Please note that all values here are machine-learned estimates of the indicated method's results, not actual calculations or measurements. Some random noise has been added.

Property: binding energy of the complex (positive means attraction) for neutral defects; system: zinc in an interstitial position complexed with vanadium in an interstitial position in alpha-quartz O₂Si (P3₂21); ML-predicted hybrid DFT (HSE06) value: about 1.23 eV.
Applied to Br on N's site next to Zn on Al's site in wurtzite AlN (P63mc), ML-predicted hybrid DFT (HSE06) gives the binding energy of the complex (neutral pair from neutral constituents, isolated defects minus complex) as 5.7 eV.
Property: binding energy (positive if they attract) (between neutral defects); system: the As$_\text{P}$–Ni$_\text{i}$ center in zinc-blende GaP (F$\bar{4}$3m, No. 216); ML-predicted hybrid DFT (HSE06) value: -0.2 eV.
What does ML-predicted hybrid DFT (HSE06) give for the pair binding energy for neutral defects (isolated defects minus complex) of the (Agᵢ–Naᵢ) defect complex in GaP (gallium phosphide)? 0.5 eV.
The short answer is that the ML-predicted hybrid DFT (HSE06) binding energy (positive if they attract) (between neutral defects) for the Li_i–Bi_O complex in ceria (cerium dioxide) (#225) is about 2.16 eV.
With the ML-predicted hybrid DFT (HSE06) functional, the binding energy of the complex (positive means attraction) for neutral defects for Cu on C's site next to interstitial Al in C (Fd-3m) works out to 4.8 eV.
According to ML-predicted hybrid DFT (HSE06), the binding energy (positive if they attract) (between neutral defects) for As on N's site next to Nb on B's site in h-BN (P63/mmc) equals 1.6 eV.
For Li on Hf's site next to interstitial H in HfO2 (Pca21), we find the ML-predicted hybrid DFT (HSE06) association energy (positive if bound) for neutral defects to be 5.2 eV.
This section concerns interstitial Li next to interstitial Sc in InGaZnO4 (P2/m, an ordered alloy), whose binding energy (positive if they attract) (between neutral defects) in ML-predicted hybrid DFT (HSE06) is 0.58 eV.
This section concerns a pair made of interstitial Mo and interstitial Na in cubic Y2O3, whose pairing energy (isolated defects minus complex) for neutral defects in ML-predicted hybrid DFT (HSE06) is 0.5 eV.
Turning to the C-Na pair (C_N–Naᵢ) in c-boron nitride, the ML-predicted hybrid DFT (HSE06) binding energy E_b (neutral pair from neutral constituents, isolated defects minus complex) amounts to about 4.2 eV.
The binding energy E_b (positive = bound) for neutral defects for the H_i-Pd_i associate in cubic Y2O3 (Ia-3, no. 206), according to ML-predicted hybrid DFT (HSE06), is about 1.2 eV.
For a vacancy of Sb next to interstitial C in zinc-blende GaSb (F-43m), the Eb for neutral defects (positive if bound) at the ML-predicted hybrid DFT (HSE06) level of theory is about 3.54 eV.
[ML-predicted hybrid DFT (HSE06)] The binding energy (positive if they attract) (between neutral defects) for a Cr_Be-Au_i pair in wurtzite beryllium oxide is 4.9 eV.
